Surrogate-model predictions

TiAl$_{3}$(112)/SrO(100) stack
functional: estimated r²SCAN+rVV10
remark: this method failed a lab check: work of separation
interfacial work of separation: 1.1 J/m²

Pd(001) in contact with SrO(110) (rock salt type)
functional: estimated r²SCAN+rVV10
remark: this method failed a lab check: a work of adhesion's change between two substrates
interfacial work of separation: 1.6 J/m²